Values estimated by a neural network (not simulated directly)

Calculations on AgInTe2 (001) on trigonal SiO2 (10-10) with ML-r2SCAN+rVV10 with HSE06 band edges yield a hole barrier from the film into the substrate of 4.10 eV.
Calculations on Sr2Ta2O7 (010) on PtF4 (100) with ML-r2SCAN+rVV10 with HSE06 band edges yield a hole barrier from the film into the substrate of 1.08 eV.
With ML-r2SCAN+rVV10 with HSE06 band edges, we obtain for BeSe (100) on MgS (100) a hole barrier from the film into the substrate of 1.24 eV.
With ML-r2SCAN+rVV10 with HSE06 band edges, we obtain for WSe2 (0001) on Ba3Nb2O8 (0001) a hole barrier from the film into the substrate of 0.80 eV.
With ML-r2SCAN+rVV10 with HSE06 band edges, we obtain for CuBSe2 (101) on BaSe3 (001) a hole barrier from the film into the substrate of 0.94 eV.
With ML-r2SCAN+rVV10 with HSE06 band edges, we obtain for KAuO2 (011) on LiNbO2 (0001), lattice match 2 a hole barrier from the film into the substrate of -2.33 eV.
With ML-r2SCAN+rVV10 with HSE06 band edges, we obtain for SrZn2P2 (10-11) on hexagonal MoTe2 (0001) a hole barrier from the film into the substrate of 0.87 eV.
With ML-r2SCAN+rVV10 with HSE06 band edges, we obtain for C2/c LiTa3O8(010) on P63/mmc K3Bi(0001) a hole barrier from the film into the substrate of -4.61 eV.
With ML-r2SCAN+rVV10 with HSE06 band edges, we obtain for Fm-3m SrSe(100) on P-3m1 BaMg2Sb2(0001) a hole barrier from the film into the substrate of -1.57 eV.
With ML-r2SCAN+rVV10 with HSE06 band edges, we obtain for orthorhombic SrZrO3 (001) on K2MgH4 (001) a hole barrier from the film into the substrate of -1.33 eV.
With ML-r2SCAN+rVV10 with HSE06 band edges, we obtain for YOF (0001) on PbZrO3 (100) a hole barrier from the film into the substrate of -2.01 eV.
With ML-r2SCAN+rVV10 with HSE06 band edges, we obtain for BaTe (100) on SrBiO3 (10-1), lattice match 2 a hole barrier from the film into the substrate of 0.33 eV.
Calculations on Pm-3m SrMnO3(111) on P-43n Ag3PO4(110) with ML-r2SCAN+rVV10 with HSE06 band edges yield a hole barrier from the film into the substrate of -0.29 eV.
Calculations on Fm-3m LiBr(100) on P42/mnm MgF2(100), fit 2 with ML-r2SCAN+rVV10 with HSE06 band edges yield a hole barrier from the film into the substrate of 4.35 eV.
With ML-r2SCAN+rVV10 with HSE06 band edges, we obtain for InBr (010) on GaGeTe (0001) a hole barrier from the film into the substrate of 0.13 eV.
With ML-r2SCAN+rVV10 with HSE06 band edges, we obtain for PbZrO3 (011) on Na2S (110) a hole barrier from the film into the substrate of -0.36 eV.